1. NbSe2/1L-GaSe: ML-r2SCAN+rVV10 with HSE06 band edges (remark: this method failed a lab check) n-SBH 2.16 eV
2. TaN (110)/1L-ZrNCl: ML-r2SCAN+rVV10 with HSE06 band edges (remark: this method failed a lab check) n-SBH -0.21 eV
3. Os (0001)/1L-BiOI: ML-r2SCAN+rVV10 with HSE06 band edges (remark: this method failed a lab check) n-SBH -0.50 eV
4. Ca2N/1L-phosphorene: ML-r2SCAN+rVV10 with HSE06 band edges (remark: this method failed a lab check) n-SBH 0.34 eV
5. Cu (111)/1L-GeSe: ML-r2SCAN+rVV10 with HSE06 band edges (remark: this method failed a lab check) n-SBH 0.93 eV
6. Pd (110)/1L-GeSe: ML-r2SCAN+rVV10 with HSE06 band edges (remark: this method failed a lab check) n-SBH 1.00 eV
7. monolayer MoSe2 on Tl(10-10): ML-r2SCAN+rVV10 with HSE06 band edges (remark: this method failed a lab check) n-SBH 0.39 eV
8. monolayer PtTe2 on graphite: ML-r2SCAN+rVV10 with HSE06 band edges (remark: this method failed a lab check) n-SBH 0.63 eV